# Predictions of a model fitted to DFT for possibly hypothetical materials

| Crystal | Functional | Electron barrier [eV] |
|---|---|---|
| Nb(110) on CaWO4(001) (scheelite structure) | ML-r2SCAN+rVV10 with HSE06 band edges | 1.14 |
| Na2O(111) covered by Sb(0001) | ML-r2SCAN+rVV10 with HSE06 band edges | 2.65 |
| BaSO4(001) covered by In(101) | ML-r2SCAN+rVV10 with HSE06 band edges | 3.70 |
| Zr-terminated SrZrO3(101) covered by V(110) | ML-r2SCAN+rVV10 with HSE06 band edges | 1.25 |